1. orthorhombic FeRu3 [Pnma, no. 62], neutral vacancy on the Ru sublattice, Ru-rich: ML-r2SCAN meta-GGA variation of the total magnetic moment 0.13 Bohr magnetons
2. orthorhombic Al3Sn4Y2 [Cmce, no. 64]: ML-r2SCAN meta-GGA intensity reflection coefficient at 633 nm 65.9 %